Surrogate-model predictions

cubic CdTe, N(Te)–As(Te) pair by surrogate HSE06 -> binding energy of the complex for As(Te)⁺ + N(Te)⁻ ⇌ (As(Te)–N(Te))⁰ (energy released on pairing) 0.56 eV
monoclinic HfO₂ (P2₁/c, #14), Niᵢ–Sr(Hf) pair by ML-predicted HSE06 -> binding energy of the complex for Sr(Hf)²⁻ + Niᵢ⁺ ⇌ (Sr(Hf)–Niᵢ)⁻ (energy released on pairing) 0.88 eV
sapphire (Al₂O₃), V(O)–Li(Al) pair by estimated HSE06 -> binding energy of the complex for Li(Al)²⁻ + V(O)⁺ ⇌ (Li(Al)–V(O))⁻ (energy released on pairing) 1.46 eV
ZnGaInO₄ (P2/m, #10), Si(Zn)–Sb(In) pair, ordered mixed crystal by surrogate HSE06 -> binding energy of the complex for Sb(In)²⁺ + Si(Zn)²⁺ + 2 e⁻ ⇌ (Sb(In)–Si(Zn))²⁺ (energy released on pairing) -0.91 eV
wurtzite AlN (P63mc), Fe on Al's site next to Ge on Al's site by ML-HSE06 -> binding energy of the complex for Fe(Al)⁻ + Ge(Al)⁺ ⇌ (Fe(Al)–Ge(Al))⁰ (energy released on pairing) 0.62 eV
diamond-cubic Ge, In(Ge)–Au(Ge) pair by ML-estimated HSE06 -> binding energy of the complex for Fermi energy at mid-gap (energy released on pairing) 0.49 eV
3C-SiC, Be(Si)–B(Si) pair by surrogate HSE06 -> binding energy of the complex for Fermi energy at the conduction band edge (energy released on pairing) -1.04 eV
wurtzite GaN (P6₃mc, #186), Cuᵢ–C(Ga) pair by ML-estimated HSE06 -> binding energy of the complex for Fermi energy at the valence band edge (energy released on pairing) 0.26 eV
h-BN (P63/mmc), Nb on B's site next to Ni on B's site by estimated HSE06 -> binding energy of the complex for Nb(B)²⁺ + Ni(B)⁰ ⇌ (Nb(B)–Ni(B))²⁺ (energy released on pairing) 0.78 eV
bixbyite In2O3 (Ia-3), Zn on In's site next to a vacancy of In by ML-HSE06 -> binding energy of the complex for Zn(In)⁻ + V(In)⁰ ⇌ (Zn(In)–V(In))⁻ (energy released on pairing) 0.5 eV
sinoite (Si₂N₂O), Sn(Si)–Sn(Si) pair by ML-HSE06 -> binding energy of the complex for Fermi energy at the conduction band edge (energy released on pairing) -1.36 eV
monoclinic ZrO₂, Hᵢ–Clᵢ pair by ML-HSE06 -> binding energy of the complex for Clᵢ⁻ + Hᵢ⁻ ⇌ (Clᵢ–Hᵢ)²⁻ (energy released on pairing) 0.11 eV